formula	space group	case	functional	remark	result
V(HPS4)(H2PS4)·H2S	P21/c	-	ML-HSE06	-	predicted band-gap energy 2.45 eV
K6MgCd3Br14	R-3c	-	ML-r2SCAN and r2SCAN+rVV10	-	high-frequency dielectric constant 3.10
Bi2SnTe4	R-3m	-	ML-HSE06+D3	-	ΔE_f -0.26 eV/atom
Rb2PaTaO6	Imma	antisite Rb on the Pa sublattice (Rb(Pa))	ML-r2SCAN+rVV10 with HSE06 band edges	further charges may be stable	(+/0) CTL above the VBM 0.91 eV
Li6PbO6	R-3	-	ML-r2SCAN	-	hole eff. mass 3.9 m0
K4ZnSeO2	P-1	-	ML-r2SCAN, quasi-harmonic to first order	-	α_V/3 at 300 K (r2SCAN) 25.9 ppm/°C
AlP–Al0.625Ga0.375As0.1875Sb0.8125 heterointerface (substrate: GaP0.8125Sb0.1875(001))	-	-	ML-HSE06 + SOC	this method failed a lab check	valence band offset ΔE_v (positive if lower in Al0.625Ga0.375As0.1875Sb0.8125) -1.76 eV
AlAs0.75Sb0.25–MgSe heterointerface (substrate: Cd0.375Mg0.625S0.125Se0.6875Te0.1875(001))	-	-	ML-HSE06 + SOC	this method failed a lab check	conduction band offset ΔE_c (positive if lower in AlAs0.75Sb0.25) 0.16 eV
Ba3Al3As3H4O17(130)	Cc	from the bulk band edges	ML-r2SCAN	-	VBM depth below vacuum 6.82 eV
interface between Er3Si5 and F-terminated diamond(100)	-	-	ML-r2SCAN	-	interfacial energy σ -2.95 J/m2
nickelphosphide (Ni3P)	-	-	ML-r2SCAN	without LO-TO splitting	ω_max(Γ) 413 1/cm
ZnCr2S4(111)	Fd-3m	-	an ML model of the study of adsorption in HSE06+D4 (starting from r2SCAN's structures)	-	N adsorption energy (HSE06+D4) 0.94 eV
a-Al–Si–O–N (25.9 at.% Al, 15.2 at.% Si, 37.6 at.% O and 21.2 at.% N)	-	-	ML-r2SCAN	a learned potential made the glass	predicted gap with tail states 3.31 eV
single-layer Sb2Te3 on an AuAl2(111) electrode	-	-	ML-r2SCAN+rVV10 with HSE06 band edges	this method failed a lab check	n-SBH -0.37 eV
NaAgNbF6	P-31c	-	ML-HSE06	-	predicted band-gap energy 2.30 eV
In0.9375Al0.0625As0.9375Sb0.0625–InAs0.125Sb0.875 heterointerface (substrate: GaSb(001))	-	-	ML-HSE06 + SOC	this method failed a lab check	valence band offset ΔE_v (positive if lower in InAs0.125Sb0.875) -0.77 eV
single-layer SnSe on a Cd(10-10) electrode	-	-	ML-r2SCAN+rVV10	-	rigid work of separation 0.56 J/m2
Ba5TeO8	P21/c	-	ML-r2SCAN	-	effective mass of electrons 0.68 m0
Ga	Im-3m	dilute-limit W incorporation	ML-r2SCAN	-	dissolution energy from the elemental solute 1.40 eV
a-La–Mg–Si–Ti–O–N (19.8 at.% La, 12.5 at.% Mg, 8.2 at.% Si, 2.6 at.% Ti, 43.9 at.% O and 13.1 at.% N)	-	-	ML-HSE06	a learned potential made the glass	predicted gap with tail states 3.74 eV
La3Cu4Ag4	Immm	-	ML-r2SCAN	-	intraband plasma frequency 3.83 eV
ZnZr2C3	Immm	(110) surface	ML-r2SCAN	-	adsorption energy E_ads of O at the r2SCAN level -1.46 eV
CsNaFe2O4(02-21)	P-3m1	-	ML-RPBE	-	RPBE-calculated carbon adsorption energy ΔE_C* 3.74 eV
ZrSb2(100)	P4/nmm	-	ML-r2SCAN+rVV10	-	vacuum work function 4.51 eV